Neural-network predictions for possibly hypothetical materials (not calculations)

With ML-HSE06+SOC, we obtain for In0.1875Al0.125Ga0.6875P/In0.4375Ga0.5625P on InP(110) (remark: this method failed a lab check) a valence band offset of the first layer with respect to the second layer of 0.0 eV. With ML-HSE06+SOC, we obtain for Zn0.25Cd0.75Se/In0.0625Al0.0625Ga0.875As on GaSb(001) (remark: this method failed a lab check) a valence band offset of the first layer with respect to the second layer of -1.0 eV. With ML-HSE06+SOC, we obtain for a HgCdS (Hg content 6.25%)/InGaP (In content 81.25%) heterostructure, strained to ZnSe (001) (remark: this method failed a lab check) a valence band offset of the first layer with respect to the second layer of -0.9 eV. Calculations on a GaSb/In$_{0.125}$Al$_{0.875}$As$_{0.5}$Sb$_{0.5}$ heterostructure, strained to GaSb (001) with ML-HSE06+SOC (remark: this method failed a lab check) yield a valence band offset of the first layer with respect to the second layer of 0.6 eV. Calculations on an In$_{0.1875}$Ga$_{0.8125}$As$_{0.6875}$Sb$_{0.3125}$/Zn$_{0.875}$Mg$_{0.125}$S$_{0.3125}$Te$_{0.6875}$ heterostructure, strained to InP (001) with ML-HSE06+SOC (remark: this method failed a lab check) yield a valence band offset of the first layer with respect to the second layer of 0.6 eV. Calculations on an InGaAs (In content 56.25%)/AlAsP (P content 50%) heterostructure, strained to GaAs$_{0.1875}$P$_{0.8125}$ (001) with ML-HSE06+SOC (remark: this method failed a lab check) yield a valence band offset of the first layer with respect to the second layer of 1.1 eV. Calculations on an InAsSb (Sb content 50%)/AlGaSb (Al content 6.25%) heterostructure, strained to In$_{0.125}$Al$_{0.875}$Sb (001) with ML-HSE06+SOC (remark: this method failed a lab check) yield a valence band offset of the first layer with respect to the second layer of -0.2 eV. With ML-HSE06+SOC, we obtain for an InP/InGaAs (In content 93.75%) heterostructure, strained to InP (110) (remark: this method failed a lab check) a valence band offset of the first layer with respect to the second layer of -0.6 eV. Calculations on an In$_{0.375}$Al$_{0.625}$As$_{0.1875}$Sb$_{0.8125}$/InAlSb (In content 62.5%) heterostructure, strained to CdS$_{0.75}$Te$_{0.25}$ (001) with ML-HSE06+SOC (remark: this method failed a lab check) yield a valence band offset of the first layer with respect to the second layer of -0.3 eV. With ML-HSE06+SOC, we obtain for an InAlAs (In content 81.25%)/AlAs heterostructure, strained to InAs (001) (remark: this method failed a lab check) a valence band offset of the first layer with respect to the second layer of 0.1 eV. Calculations on an In$_{0.75}$Al$_{0.25}$As$_{0.3125}$P$_{0.125}$Sb$_{0.5625}$/Hg$_{0.3125}$Mg$_{0.6875}$Se$_{0.1875}$Te$_{0.8125}$ heterostructure, strained to ZnSe$_{0.1875}$Te$_{0.8125}$ (001) with ML-HSE06+SOC (remark: this method failed a lab check) yield a valence band offset of the first layer with respect to the second layer of 0.7 eV. With ML-HSE06+SOC, we obtain for a HgZnS (Hg content 62.5%)/SiGe (Ge content 37.5%) heterostructure, strained to GaSb (001) (remark: this method failed a lab check) a valence band offset of the first layer with respect to the second layer of -0.9 eV. With ML-HSE06+SOC, we obtain for an AlAsSb (Sb content 62.5%)/InAlP (In content 75%) heterostructure, strained to GaAs$_{0.75}$Sb$_{0.25}$ (001) (remark: this method failed a lab check) a valence band offset of the first layer with respect to the second layer of 0.9 eV. Calculations on an AlAsSb (Sb content 50%)/AlAsSb (Sb content 62.5%) heterostructure, strained to In$_{0.375}$Al$_{0.625}$As (001) with ML-HSE06+SOC (remark: this method failed a lab check) yield a valence band offset of the first layer with respect to the second layer of -0.2 eV. With ML-HSE06+SOC, we obtain for an In$_{0.625}$Al$_{0.1875}$Ga$_{0.1875}$As/InGaAs (In content 56.25%) heterostructure, strained to GaP$_{0.25}$Sb$_{0.75}$ (110) (remark: this method failed a lab check) a valence band offset of the first layer with respect to the second layer of -0.1 eV. Calculations on a GaAs/ZnMgSe (Zn content 93.75%) heterostructure, strained to GaAs (001) with ML-HSE06+SOC (remark: this method failed a lab check) yield a valence band offset of the first layer with respect to the second layer of 1.0 eV. With ML-HSE06+SOC, we obtain for an In$_{0.9375}$Ga$_{0.0625}$As$_{0.1875}$P$_{0.8125}$/InAlP (In content 87.5%) heterostructure, strained to In$_{0.8125}$Ga$_{0.1875}$As (110) (remark: this method failed a lab check) a valence band offset of the first layer with respect to the second layer of 0.1 eV. With ML-HSE06+SOC, we obtain for an AlGaN (Al content 25%)/CdZnO (Cd content 6.25%) heterostructure, strained to ZnO (10$\bar{1}$0) (remark: this method failed a lab check) a valence band offset of the first layer with respect to the second layer of -0.2 eV. Calculations on an AlGaN (Al content 12.5%)/In$_{0.375}$Al$_{0.1875}$Ga$_{0.4375}$N heterostructure, strained to ZnO (0001) with ML-HSE06+SOC (remark: this method failed a lab check) yield a valence band offset of the first layer with respect to the second layer of -0.2 eV. Calculations on Zn0.1875Cd0.8125Se0.5625Te0.4375/In0.6875Al0.3125As0.375Sb0.625 on GaSb(001) with ML-HSE06+SOC (remark: this method failed a lab check) yield a valence band offset of the first layer with respect to the second layer of -0.8 eV. With ML-HSE06+SOC, we obtain for CdSe0.125Te0.875/Hg0.5Zn0.0625Mg0.4375Te on CdTe(110) (remark: this method failed a lab check) a valence band offset of the first layer with respect to the second layer of 0.0 eV. With ML-HSE06+SOC, we obtain for an AlGaAs (Al content 18.75%)/AlAsP (P content 93.75%) heterostructure, strained to ZnSe (001) (remark: this method failed a lab check) a valence band offset of the first layer with respect to the second layer of 0.8 eV. Calculations on an InGaAs (In content 31.25%)/InAlAs (In content 25%) heterostructure, strained to GaP (001) with ML-HSE06+SOC (remark: this method failed a lab check) yield a valence band offset of the first layer with respect to the second layer of 0.5 eV. Calculations on a Ge/SiGe (Ge content 50%) heterostructure, strained to ZnSe (110) with ML-HSE06+SOC (remark: this method failed a lab check) yield a valence band offset of the first layer with respect to the second layer of 0.3 eV. With ML-HSE06+SOC, we obtain for an AlGaN (Al content 37.5%)/In$_{0.3125}$Al$_{0.1875}$Ga$_{0.5}$N heterostructure, strained to GaN (0001) (remark: this method failed a lab check) a valence band offset of the first layer with respect to the second layer of -0.5 eV. Calculations on an AlSb/Zn$_{0.8125}$Cd$_{0.125}$Mg$_{0.0625}$Te heterostructure, strained to InAs$_{0.75}$Sb$_{0.25}$ (001) with ML-HSE06+SOC (remark: this method failed a lab check) yield a valence band offset of the first layer with respect to the second layer of 0.4 eV. Calculations on an InAlAs (In content 56.25%)/GaAsSb (Sb content 75%) heterostructure, strained to GaSb (001) with ML-HSE06+SOC (remark: this method failed a lab check) yield a valence band offset of the first layer with respect to the second layer of -0.6 eV. With ML-HSE06+SOC, we obtain for an In$_{0.875}$Al$_{0.125}$As$_{0.3125}$P$_{0.6875}$/InPSb (Sb content 25%) heterostructure, strained to InP (001) (remark: this method failed a lab check) a valence band offset of the first layer with respect to the second layer of -0.5 eV. With ML-HSE06+SOC, we obtain for InAs0.4375P0.5625/In0.9375Ga0.0625As0.9375Sb0.0625 on InP(001) (remark: this method failed a lab check) a valence band offset of the first layer with respect to the second layer of -0.4 eV. With ML-HSE06+SOC, we obtain for an InAs/In$_{0.6875}$Al$_{0.3125}$As$_{0.9375}$Sb$_{0.0625}$ heterostructure, strained to AlAs$_{0.25}$Sb$_{0.75}$ (001) (remark: this method failed a lab check) a valence band offset of the first layer with respect to the second layer of 0.1 eV. With ML-HSE06+SOC, we obtain for an InAlP (In content 75%)/InGaAs (In content 37.5%) heterostructure, strained to In$_{0.5625}$Al$_{0.4375}$P (001) (remark: this method failed a lab check) a valence band offset of the first layer with respect to the second layer of -0.7 eV. With ML-HSE06+SOC, we obtain for In0.1875Al0.8125As/GaSb on GaSb(001) (remark: this method failed a lab check) a valence band offset of the first layer with respect to the second layer of -0.8 eV.